Estimates, from a fitted model

For each compound: ML-estimated melting point [K]; ML-estimated shear modulus [GPa]
manganese diphosphide (MnP$_2$) (P2$_1$/c) is 1420 131
diniobium carbide (Nb$_2$C) is 2846 111
BaGd6Co21Ag is 1427 43.0
Hf-In compound HfIn$_2$ is 1424 46.2
ScTe2 is 1555 27.2
Rh-Co-In compound Rh$_2$CoIn is 1483 59
neodymium praseodymium oxide NdPrO$_3$ is 2387 59
Zn-In compound ZnIn (P6$_3$mc) is 471 11.8